Estimates for ideal, clean interfaces

antifluorite diiridium phosphide (111) with a cubic TiW (111) [bcc (111)] overlayer | ML-estimated r2SCAN+rVV10 | work of separation 6.5 J/m²
tetragonal Ba4Sb2O (101) with a cubic strontium titanate (110) overlayer | ML-estimated r2SCAN+rVV10 | work of separation 0.8 J/m²
rock-salt erbium arsenide (100) with a cubic Co2MnGa (100) overlayer | ML-estimated r2SCAN+rVV10 | work of separation 3 J/m²
tetragonal Ba2OTe (001) with a tetragonal manganese(II) fluoride (100) overlayer | ML-estimated r2SCAN+rVV10 | work of separation 0.5 J/m²
cubic potassium selenide (111) with a tetragonal titanium aluminide (001) overlayer | ML-estimated r2SCAN+rVV10 (remark: this method failed a lab check: work of separation) | work of separation 0.3 J/m²
cobalt (0001)/Ti-terminated titanium diboride (0001) | ML-estimated r2SCAN+rVV10 (remark: this method has passed no lab check, and failed one on pairs that react) | work of separation 5.3 J/m²
rhombohedral MgB9N (10-11) with a rutile iridium oxide (101) overlayer | ML-estimated r2SCAN+rVV10 (remark: this method failed a lab check: work of separation) | work of separation 3.4 J/m²
P4/mbm Hf3Si2(110) on Pm-3m TiIr3(111) | ML-estimated r2SCAN+rVV10 | work of separation 5.2 J/m²
rhombohedral RbDyS2 (0001) with a CaFe2O4-type strontium yttrium oxide (100) overlayer | ML-estimated r2SCAN+rVV10 | work of separation 0.7 J/m²
cubic boron arsenide (110) with a CsCl-type SmRh (110) overlayer | ML-estimated r2SCAN+rVV10 (remark: this method failed a lab check: work of separation) | work of separation 2.5 J/m²
cubic YIr2 (111) with a cubic Pd13Te3 (111) overlayer | ML-estimated r2SCAN+rVV10 | work of separation 3.8 J/m²
orthorhombic BaPd (010) with a fcc gold (100) overlayer | ML-estimated r2SCAN+rVV10 | work of separation 1.7 J/m²